Machine-learning estimates, not calculations

We ran ML-hybrid DFT (HSE06) on a complex of C substituting for Si and Be substituting for Si (CSi–BeSi) in α-quartz O2Si (#154) and found that its pairing energy (> 0 is attractive) for Be_Si^{2-} + C_Si^{0} -> (Be_Si–C_Si)^{2-} is 0.34 eV.

When a complex of C substituting for O and Ag substituting for Zn (CO–AgZn) in B4 OZn is calculated with ML-predicted hybrid DFT (HSE06), the pairing energy (> 0 is attractive) for Ag_Zn^{1+} + C_O^{4+} -> (Ag_Zn–C_O)^{5+} is 2.93 eV.

When a complex of Cu in an interstitial position and Co in an interstitial position (Cu_i–Co_i) in α-Al2O3 (#167) is calculated with estimated hybrid DFT (HSE06), the pairing energy (> 0 is attractive) for neutral pair from neutral constituents is 2.08 eV.

We ran ML-DFT (r2SCAN) on Br migration by the vacancy mechanism in HfO2 (Pca21) (polar orthorhombic, on O's site, paired with a vacancy of O, charge +1) and found that its migration barrier is 2.7 eV.

When vacancy-mediated Cd diffusion on the Si sublattice in CSi (#186) (4H, q=0) is calculated with ML-predicted hybrid DFT (HSE06), the migration barrier is 5.3 eV.

We ran surrogate DFT (r2SCAN) on vacancy-mediated Nb diffusion on the Zn sublattice in TeZn (#216) (zinc-blende, q=-2) and found that its migration barrier is 1.47 eV.

When a complex of Lu substituting for Be and C substituting for Be (LuBe–CBe) in wurtzite BeO (#186) is calculated with estimated hybrid DFT (HSE06) (remark: shallow levels aren't counted), the trap level Et − Ev (3+/1+) is 4.23 eV.

We ran ML-predicted hybrid DFT (HSE06) on a complex of La substituting for B and Ag substituting for B (LaB–AgB) in hexagonal BN and found that its pairing energy (> 0 is attractive) for Fermi level at the valence band maximum is 1.13 eV.

When a complex of Li in an interstitial position and a S substitutional (Li_i–S_C) in cubic diamond (C) is calculated with ML-predicted hybrid DFT (HSE06), the pairing energy (> 0 is attractive) for S_C^{1+} + Li_i^{1+} -> (S_C–Li_i)^{2+} is -0.36 eV.

When a complex of Hf substituting for La and As substituting for La (HfLa–AsLa) in rhombohedral AlLaO3 is calculated with ML-estimated hybrid DFT (HSE06), the pairing energy (> 0 is attractive) for As_La^{2+} + Hf_La^{1+} -> (As_La–Hf_La)^{3+} is 0.24 eV.

We ran ML-hybrid DFT (HSE06) on a complex of Fe substituting for Hf and C substituting for Zr (FeHf–CZr) in ordered Hf0.5Zr0.5O2 (#7) (ordered mixed crystal) and found that its pairing energy (> 0 is attractive) for C_Zr^{0} + Fe_Hf^{0} -> (C_Zr–Fe_Hf)^{0} is 0.65 eV.

We ran surrogate DFT (r2SCAN) on vacancy-mediated Ge diffusion on the Si sublattice in NiSi (#62) (orthorhombic) and found that its migration barrier is 1.58 eV.